{"compound": "Sr2ZrGeO6", "space_group": "P4/mmm, #123", "method": "ML-DFT-HSE06", "estimated energy gap [eV]": 3.6}
{"compound": "Ba2Ca4Sb6O21", "space_group": "C2", "method": "ML-DD-r²SCANH with spin-orbit coupling", "estimated energy gap [eV]": 5.5}
{"compound": "AgSnTe", "space_group": "P213, #198", "method": "ML-HSE06 with spin-orbit coupling", "estimated energy gap [eV]": 0.0}
{"compound": "NaHoTe2", "space_group": "I41/a, #88", "method": "ML-DFT-HSE06", "remark": "4f levels left out", "estimated energy gap [eV]": 1.9}
{"compound": "NbPdAs8", "space_group": "P-31c, #163", "method": "ML-DFT-HSE06", "estimated energy gap [eV]": 0.0}
{"compound": "TePb3SeO8", "space_group": "Cmce", "method": "ML-DFT-HSE06", "estimated energy gap [eV]": 2.8}
{"compound": "CdZn3Se4", "space_group": "Pmn21, #31", "method": "ML-DFT-HSE06", "estimated energy gap [eV]": 2.2}
{"compound": "LiSiC2", "space_group": "I41/amd, #141", "method": "ML-DFT-HSE06", "estimated energy gap [eV]": 1.6}
{"compound": "Mn3VSb14H20N2O23", "space_group": "C2/m, #12", "method": "ML-DFT-HSE06", "estimated energy gap [eV]": 2.5}
{"compound": "CsTaBi3As3O15", "space_group": "P1", "method": "ML-DD-r²SCANH with spin-orbit coupling", "estimated energy gap [eV]": 5.2}
{"compound": "iron diphosphide", "space_group": "Pnnm, #58", "method": "ML-evGW0", "estimated energy gap [eV]": 0.9}
{"compound": "Li2CeYF8", "space_group": "P1, #1", "method": "ML-DFT-HSE06", "estimated energy gap [eV]": 4.8}